A fitted model's guesses for materials that may not exist (not first-principles results).

At the ML-r2SCAN level, NaAlNi2IrSe7 (P1) shows an estimated electronic band gap of 0.0 eV.